Machine-learning estimates, not calculations

ML-estimated HSE predicts that a substitutional aluminum atom complexed with a substitutional hydrogen atom in diamond-cubic germanium [Fd-3m] has an association energy (neutral defects, energy cost of separating the pair) of -0.03 eV.

ML-predicted HSE predicts that a bismuth dopant on a silicon site complexed with a gallium dopant on a silicon site in 4H-silicon carbide [P63mc] has an association energy (EF at midgap, energy cost of separating the pair) of 0.47 eV.

ML-estimated HSE gives a substitutional chlorine atom complexed with a substitutional gallium atom in diamond cubic silicon (remark: shallow levels aren't counted) a (+/0) donor level below the conduction band of 0.23 eV.

ML-r²SCAN predicts that diffusion of interstitial tantalum in tetragonal zirconia (q=+3) has a migration barrier of 1.94 eV.

ML-predicted r²SCAN predicts that migration of the Se_Co–V_Co pair in fluorite-type cobalt disilicide has a migration barrier of 3.18 eV.

ML-HSE predicts that a carbon dopant on an oxygen site complexed with a zirconium dopant on an aluminum site in theta-alumina [C2/m] has an association energy (neutral defects, energy cost of separating the pair) of 2.72 eV.

ML-predicted HSE predicts that a chlorine dopant on a sulfur site complexed with an yttrium dopant on a molybdenum site in molybdenite (molybdenum disulfide) [P63/mmc] has an association energy (Cl_S• + Y_Mo′′ → (Cl_S–Y_Mo)′, energy cost of separating the pair) of 1.42 eV.

ML-HSE gives a barium dopant on a hafnium site complexed with a lanthanum dopant on a hafnium site in monoclinic hafnium oxide [P21/c] an association energy (Ba_Hf× + La_Hf× → (Ba_Hf–La_Hf)×, energy cost of separating the pair) of 0.7 eV.

surrogate HSE predicts that interstitial Cu next to interstitial Na in HfZrO4 [Pc] (an ordered alloy) (remark: shallow levels aren't counted) has a (3+/2+) triple donor level above the valence band of 2.12 eV.

ML-estimated HSE gives C on O's site next to Mo on Ga's site in β-Ga2O3 [C2/m] an association energy (EF at midgap, energy cost of separating the pair) of -0.17 eV.

surrogate HSE gives Ca on Ga's site next to interstitial Cr in wurtzite GaN [P63mc] (remark: shallow levels aren't counted) a (2+/+) double donor level below the conduction band of 2.03 eV.

ML-HSE predicts that an indium dopant on a gallium site complexed with a phosphorus dopant on a gallium site in zinc-blende gallium arsenide [F-43m] (remark: shallow levels aren't counted) has a (2+/+) double donor level above the valence band of 0.82 eV.

ML-predicted HSE gives a germanium dopant on a silicon site complexed with a tantalum dopant on a silicon site in beta-silicon nitride (remark: shallow levels aren't counted) a (−/2−) double acceptor level above the valence band of 4.67 eV.